Surrogate-model predictions

α-B6O(01-12) covered by rhombohedral BaSnF6(10-10) by estimated r²SCAN+rVV10 -> work of separation 1.95 J/m²
rhombohedral BaTiF6(01-12) covered by monoclinic HfZrO4(102) [ferroelectric hafnia (210)] by estimated r²SCAN+rVV10 -> work of separation 0.88 J/m²
tetragonal Fe2B(101) covered by trigonal ZrTe2(0001) by estimated r²SCAN+rVV10 -> work of separation 0.92 J/m²
orthorhombic WP2(010) covered by D8m W5Si3(100) by estimated r²SCAN+rVV10 -> work of separation 2.38 J/m²
tetragonal Ni2B(101) covered by bct In(110) by estimated r²SCAN+rVV10 -> work of separation 2.74 J/m²
cubic LaNi2(110) covered by cubic YB12(100) by estimated r²SCAN+rVV10 -> work of separation 3.28 J/m²
orthorhombic ScSi(010) covered by trigonal Zr5Te6(10-10) by estimated r²SCAN+rVV10 -> work of separation 1.27 J/m²
cubic CaS(100) covered by C49 HfGe2(010) by estimated r²SCAN+rVV10 (remark: this method failed a lab check: work of separation) -> work of separation 0.58 J/m²
hexagonal GaN(0001)A covered by monoclinic Pt3Si(110) by estimated r²SCAN+rVV10 (remark: this method failed a lab check: work of separation) -> work of separation 3.23 J/m²
cubic Li2Te(110) covered by face-centered cubic Pt(100) by estimated r²SCAN+rVV10 (remark: this method failed a lab check: work of separation) -> work of separation 1.92 J/m²
P63/mmc Ti2AlC(0001) on P21/c Co2Al9(001) by estimated r²SCAN+rVV10 -> work of separation 4.01 J/m²
tetragonal TiSb2(112) covered by cubic Pd3Sn(111) by estimated r²SCAN+rVV10 -> work of separation 2.14 J/m²
Imm2 SrSi6N8(010) on P-3m1 ZrS2(0001) by estimated r²SCAN+rVV10 -> work of separation 0.35 J/m²
body-centered cubic Na(100) covered by cubic Fe3O4(111) by estimated r²SCAN+rVV10 -> work of separation 1.68 J/m²
P63/mmc MoTe2(0001) on P63/mmc SrIn2P2(0001) by estimated r²SCAN+rVV10 -> work of separation 0.75 J/m²
orthorhombic SrH2(100) covered by rhombohedral PdCoO2(0001) by estimated r²SCAN+rVV10 (remark: this method failed a lab check: work of separation) -> work of separation 2.8 J/m²